Estimated by a model fitted to DFT

{"formula": "monoclinic HfO2", "sg": "P21/c", "case": "W on Hf's site next to interstitial Li", "xc": "ML-predicted hybrid DFT (HSE06)", "binding energy for (W_Hf-Li_i)⁰ formed from W_Hf⁻¹ + Li_i⁺¹ (energy cost of separating the pair) [eV]": 0.55}
{"formula": "diamond cubic Si", "sg": "No. 227", "case": "pair made of substitutional La and Mn in an interstitial position (La_Si–Mn_i)", "xc": "surrogate hybrid DFT (HSE06)", "binding energy for Fermi energy at the conduction band edge (energy cost of separating the pair) [eV]": 0.91}
{"formula": "wurtzite GaN", "sg": "No. 186", "case": "pair made of N-site C and Ga-site Hf (C_N–Hf_Ga)", "xc": "estimated hybrid DFT (HSE06)", "binding energy for (C_N-Hf_Ga)⁰ formed from C_N⁻¹ + Hf_Ga⁺¹ (energy cost of separating the pair) [eV]": 0.5}
{"formula": "α-Al2O3", "sg": "R-3c", "case": "Fe on Al's site next to a vacancy of O", "xc": "estimated hybrid DFT (HSE06)", "binding energy for Fermi energy at mid-gap (energy cost of separating the pair) [eV]": 1.69}